Predictions of a model fitted to DFT.

When the (10-10) surface of BaZn(SiO3)F2 (P63/m) (from the bulk band edges) is calculated with ML-r2SCAN meta-GGA, the VBM depth below vacuum is 6.13 eV. We ran ML-HSE06 hybrid DFT on the (01-15) surface of Bi2CdS4 (R-3m) (from the bulk band edges) and found that its VBM depth below vacuum is 5.64 eV. We ran ML-HSE06 hybrid DFT on a (0001)-oriented surface of gallium rhodium oxide (Ga₃RhO₆) (No. 148) (from the bulk band edges) and found that its VBM depth below vacuum is 6.79 eV. We ran ML-r2SCAN meta-GGA on the (102) surface of AgAlO2 (I-42d) (from the bulk band edges) and found that its VBM depth below vacuum is 6.20 eV. When a (10-10)-oriented surface of Pr₄NTe₃Cl₃ (No. 186) (from the bulk band edges) is calculated with ML-HSE06 hybrid DFT (remark: 4f levels left out), the VBM depth below vacuum is 5.53 eV. We ran ML-HSE06 hybrid DFT on the (20-1) surface of In9Cu3Sn8S25 (C2/m) (from the bulk band edges) and found that its VBM depth below vacuum is 5.55 eV. We ran ML-r2SCAN meta-GGA on the (010) surface of AlGa3N4 (Cm) (from the bulk band edges) and found that its VBM depth below vacuum is 6.00 eV. When the (111) surface of Sr3P14 (P21/c) (from the bulk band edges) is calculated with ML-r2SCAN+rVV10, the VBM depth below vacuum is 5.03 eV.